Zr₃Rh (P4/mmm), (110) face by ML-r²SCAN -> surface energy 1.73 J/m2
In₀.₂₅Ga₀.₇₅As/In₀.₁₈₇₅Al₀.₅₆₂₅Ga₀.₂₅As on a (001) InP substrate by ML-HSE06 + SOC (remark: this method failed a lab check) -> hole barrier from the first layer into the second 0.29 eV